Machine-learning estimates, not calculations

Calculations on I4/mmm MoSi2(101) on P4/nmm ThOTe(001) with ML-estimated r2SCAN+rVV10 (remark: this method failed a lab check: work of separation) yield a work of separation W_sep of 0.76 J m⁻².

With ML-estimated r2SCAN+rVV10, we obtain for FePt(001) (P4/mmm) on AlNbO₄(001) (C2/m) (remark: this method failed a lab check: work of separation) a work of separation W_sep of 1.96 J m⁻².

Calculations on MoSi₂(101) (I4/mmm) on GaN(0001)B (P6₃mc) with ML-estimated r2SCAN+rVV10 (remark: this method failed a lab check: work of separation) yield a work of separation W_sep of 2.15 J m⁻².

With ML-estimated r2SCAN+rVV10, we obtain for RbLaO₂(0001) (R-3m) on K₂O(110) (Fm-3m) a work of separation W_sep of 0.32 J m⁻².

With ML-estimated r2SCAN+rVV10, we obtain for R-3c Ga2O3(0001) on Pnma BaH2(100) a work of separation W_sep of 1.66 J m⁻².

Calculations on LiTl(110) (Pm-3m) on Ag₂BaSnS₄(001) (I222) with ML-estimated r2SCAN+rVV10 (remark: this method failed a lab check: work of separation) yield a work of separation W_sep of 0.8 J m⁻².

With ML-estimated r2SCAN+rVV10, we obtain for RbH(100) (Fm-3m) on In₂Ge₂O₇(010) (C2/m) a work of separation W_sep of 1.47 J m⁻².

Calculations on P4/mmm PdHg(101) on R3m NiS(11-20) with ML-estimated r2SCAN+rVV10 yield a work of separation W_sep of 1.35 J m⁻².

Calculations on R-3 Mo3Te4(01-12) on Im-3m Fe(110) with ML-estimated r2SCAN+rVV10 yield a work of separation W_sep of 1.44 J m⁻².

With ML-estimated r2SCAN+rVV10, we obtain for Pm-3m MgAu(100) on I41/amd Sn(110) a work of separation W_sep of 1.6 J m⁻².

Calculations on TiSi₂(021) (Cmcm) on NiSb(10-10) (P6₃/mmc) with ML-estimated r2SCAN+rVV10 yield a work of separation W_sep of 1.74 J m⁻².

Calculations on NbIr(100) (P4/mmm) on Ta₂C(0001) (P-3m1) with ML-estimated r2SCAN+rVV10 yield a work of separation W_sep of 5.99 J m⁻².

With ML-estimated r2SCAN+rVV10, we obtain for Ba₂NF(10-14) (R-3m) on LaSF(001) (P4/nmm) a work of separation W_sep of 0.73 J m⁻².

Calculations on Fe₂B(101) (I4/mcm) on FePt(001) (P4/mmm) with ML-estimated r2SCAN+rVV10 yield a work of separation W_sep of 4.16 J m⁻².

Calculations on KCl(110) (Fm-3m) on La₂Zr₂O₇(110) (Fd-3m) with ML-estimated r2SCAN+rVV10 yield a work of separation W_sep of 0.42 J m⁻².

Calculations on NdCd(100) (Pm-3m) on Co₂Al₉(001) (P2₁/c) with ML-estimated r2SCAN+rVV10 yield a work of separation W_sep of 2.76 J m⁻².